Estimates from a network trained on simulations for possibly hypothetical materials:

ML-r2SCAN+rVV10 with HSE06 band edges predicts that Fm-3m Pd(100) on I-42d CuBSe2(101) (remark: this method failed a lab check) has an n-type Schottky barrier of 1.7 eV.
ML-r2SCAN+rVV10 with HSE06 band edges predicts that a film of Ta₂C(011̄1) (P3̄m1) on MoO₃(100) (Pnma) (remark: this method failed a lab check) has an n-type Schottky barrier of 0.2 eV.